Estimates for ideal, clean interfaces

According to surrogate r2SCAN+rVV10, a NiSb(10-11)/Ta2B(001) junction has a work of separation of 3.7 J/m².
At the surrogate r2SCAN+rVV10 level, Fd-3m ZrW2(110) on Pm-3m VTc(110) shows a work of separation of 5.3 J/m².
According to surrogate r2SCAN+rVV10, a TaMoN(001)/cubic CuI(100) junction (remark: this method failed a lab check: work of separation) has a work of separation of 0.8 J/m².
According to surrogate r2SCAN+rVV10, Fd-3m ZrW2(110) on P-43m Cu3NbS4(110) (remark: this method failed a lab check: work of separation) has a work of separation of 3.2 J/m².
According to surrogate r2SCAN+rVV10, Im-3m W(111) on Pm-3m HoTl(111) has a work of separation of 3.4 J/m².
At the surrogate r2SCAN+rVV10 level, a fcc Co(100)/Pd2B(101) junction shows a work of separation of 3.8 J/m².
At the surrogate r2SCAN+rVV10 level, a K(110)/IrSb3(110) junction (remark: this method failed a lab check: work of separation) shows a work of separation of 1.2 J/m².
At the surrogate r2SCAN+rVV10 level, a PdCu3(110)/rhombohedral LaAlO3(01-12) junction (remark: this method failed a lab check: work of separation) shows a work of separation of 1.4 J/m².
According to surrogate r2SCAN+rVV10, a ZrNi3(10-10)/Th(100) junction has a work of separation of 3.7 J/m².
At the surrogate r2SCAN+rVV10 level, a HfB12(110)/TiW(110) [bcc (110)] junction shows a work of separation of 5.9 J/m².
According to surrogate r2SCAN+rVV10, a Sr3As4(010)/TiS2(0001) junction has a work of separation of 0.8 J/m².
At the surrogate r2SCAN+rVV10 level, a Pt(100)/ZrTe(10-11) junction shows a work of separation of 4.1 J/m².
According to surrogate r2SCAN+rVV10, Hf(0001) on Al-terminated Ti2AlC(0001) (211 MAX structure) (remark: this method has passed no lab check, and failed one on pairs that react) has a work of separation of 3.5 J/m².
At the surrogate r2SCAN+rVV10 level, I4/mcm V5Si3(100) on Pm-3n Mo3Si(100) shows a work of separation of 5.2 J/m².
According to surrogate r2SCAN+rVV10, a hexagonal NbN(10-10)/MoSe2(0001) junction (remark: this method failed a lab check: work of separation) has a work of separation of 0.4 J/m².
According to surrogate r2SCAN+rVV10, K(110) on TiAl-terminated Ti3AlC(111) (antiperovskite structure) (remark: this method has passed no lab check, and failed one on pairs that react) has a work of separation of 0.9 J/m².